According to ML-DFT-HSE06, a Na2GeSiS4(1 2 0) slab (space group Pmn21, #31) (from the bulk band edges) has an IP of 5.29 eV. At the ML-r2SCAN with HSE06's shift level, a-Se0.52Sb0.31As0.17 (remark: a learned potential made the glass; this method failed a lab check) shows an estimated Tauc gap energy ET of 1.21 eV. At the ML-DFT-r2SCAN level, an Y4AlS3(01-18) slab (space group R-3m, #166) shows an E_surf of 0.75 J m-2. At the ML-r2SCAN+rVV10 level, Ni2Cu2Zn3Pb (space group P4/mmm, #123) shows an estimated bandgap energy of 0.00 eV. According to ML-DFT-r2SCAN, Sc4TaFe5 (space group P4/mmm, #123) has a plasma frequency of 3.35 eV. At the ML-DFT-r2SCAN level, a CaNiGe3(1 0 3) slab (space group I4mm, #107) shows an E_vac − EF of 4.02 eV. According to ML-r2SCAN+rVV10, Pmc21 AlInN2(010) [wurtzite (10-10)] on F-43m GaAs(100) (remark: this method failed a lab check) has an ideal work of separation of 1.80 J m-2. At the ML-DFT-r2SCAN level, Li4ZnGa2 (space group R-3m, #166) shows a bulk elastic modulus of 40.4 GPa.